| crystal | space group | case | method | remark | ε(1+/0) − E$_v$ [eV] |
|---|---|---|---|---|---|
| SrZr$_2$F$_{10}$ | No. 15 | V$_{F}$ defect | ML-r²SCAN with HSE06 band edges | further charges may be stable | 7.13 |
| Zn$_2$GaTe$_2$N | No. 36 | N$_{Te}$ defect | ML-hybrid DFT (HSE06) | further charges may be stable | 0.01 |
| BaLa2Ga2O7 | P42/mnm | O vacancy | ML-hybrid DFT (HSE06) | further charges may be stable | 3.61 |
| C15H18N2O4 | P-1 | interstitial C | ML-hybrid DFT (HSE06) | further charges may be stable | 1.40 |
| Cu$_2$ZnSiTe$_2$S$_2$ | No. 5 | Al$_{Zn}$ defect | ML-hybrid DFT (HSE06) | further charges may be stable | 1.55 |
| Ag$_2$CdGeTe$_3$Se | No. 8 | Tm$_{Cd}$ defect | ML-hybrid DFT (HSE06) | further charges may be stable; 4f levels left out | 0.65 |
| ScNiSb | No. 216 | Se$_{Sb}$ defect | ML-r²SCAN with HSE06 band edges | further charges may be stable | 0.32 |
| LaLuO$_3$ | No. 62 | Zr$_{La}$ defect | ML-hybrid DFT (HSE06) | further charges may be stable | 4.93 |
| AlCd$_7$Si$_4$Ge$_3$As$_3$N$_{12}$ | No. 176 | V$_{Ge}$ defect | ML-r²SCAN with HSE06 band edges | further charges may be stable | 1.00 |
| ordered Hf$_{0.5}$Ti$_{0.5}$O$_2$ | No. 88 | Mn$_{Ti}$ defect | ML-r²SCAN with HSE06 band edges | further charges may be stable | 1.48 |
| CsMo(SO$_4$)$_2$ | No. 147 | V$_{S}$ defect | ML-r²SCAN with HSE06 band edges | further charges may be stable | 1.51 |
| Al$_2$GeTe | No. 122 | Ge$_{i}$ defect | ML-hybrid DFT (HSE06) | further charges may be stable | 0.84 |
| ScNbO4 | Pnc2 | W on Nb's site | ML-hybrid DFT (HSE06) | further charges may be stable | 3.76 |
| C$_3$BiH$_9$ | No. 2 | P$_{C}$ defect | ML-DFT (r2SCAN) | further charges may be stable | 2.03 |
| ordered SrBr$_{0.5}$Cl$_{1.5}$ | No. 166 | V$_{Cl}$ defect | ML-r²SCAN+rVV10 with HSE06 band edges | further charges may be stable | 4.63 |
| BaCd$_2$Si$_2$O$_7$ | No. 63 | V$_{O}$ defect | ML-DD-RSH-CAM | further charges may be stable | 3.78 |
| Cu$_2$InO$_4$ | No. 88 | V$_{O}$ defect | ML-hybrid DFT (HSE06) | further charges may be stable | 1.12 |
| CuZn$_2$GaS$_4$ | No. 121 | Mg$_{Cu}$ defect | ML-hybrid DFT (HSE06) | further charges may be stable | 2.61 |
| SiSeO | No. 65 | P$_{Si}$ defect | ML-hybrid DFT (HSE06) | further charges may be stable | 2.25 |
| Al$_2$SeS$_2$ | No. 109 | S$_{i}$ defect | ML-hybrid DFT (HSE06) | further charges may be stable | 0.40 |
| AlGe$_3$N$_5$ | No. 8 | Si$_{Ge}$ defect | ML-hybrid DFT (HSE06) | further charges may be stable | 0.12 |
| YNbO4 | I41/a | F on O's site | ML-hybrid DFT (HSE06) | further charges may be stable | 4.16 |
| double perovskite Sr$_2$ZnMoO$_6$ | No. 87 | H$_{i}$ defect | ML-r²SCAN with HSE06 band edges | further charges may be stable | 3.11 |
| Pd$_3$P$_2$S$_8$ | No. 164 | Cl$_{S}$ defect | ML-DD-RSH-CAM | further charges may be stable | 2.30 |
| Ga8Ti7OsO28 | C2 | Zr on Os's site | ML-r²SCAN with HSE06 band edges | further charges may be stable | 0.88 |
| C$_6$H$_6$IKO$_4$S | No. 14 | Mo$_{H}$ defect | ML-r²SCAN+rVV10 with HSE06 band edges | further charges may be stable | 2.05 |
| Cu$_2$CdGeTe$_2$Se$_2$ | No. 5 | In$_{Cd}$ defect | ML-r²SCAN+rVV10 with HSE06 band edges | further charges may be stable | 0.76 |
| Ba$_3$Ga$_2$O$_6$ | No. 139 | Ga$_{Ba}$ defect | ML-hybrid DFT (HSE06) | further charges may be stable | 2.44 |
| C6H7RhO2Mo | Pc | O vacancy | ML-DD-RSH-CAM | further charges may be stable | 1.45 |
| K$_3$Ag$_3$As$_2$ | No. 166 | Gd$_{Ag}$ defect | ML-r²SCAN+rVV10 with HSE06 band edges | further charges may be stable; 4f levels left out | 1.11 |
| Cd$_2$ZnTe$_3$ | No. 9 | vanadium replacing cadmium | ML-hybrid DFT (HSE06) | further charges may be stable | 0.66 |
| SrZn$_3$O$_4$ | No. 8 | Li$_{i}$ defect | ML-DD-RSH-CAM | further charges may be stable | 4.15 |